Machine-learning estimates, not calculations

crystal & symmetry & case & method & pair binding energy (C$_{Hf}$[0] + H$_{i}$[+1] -> (C$_{Hf}$-H$_{i}$)[+1], positive if bound) [eV] \\
\hline
monoclinic hafnium(IV) oxide & P2$_1$/c, No. 14 & (C$_{Hf}$ + H$_{i}$) complex & ML-HSE06 & 1.38 \\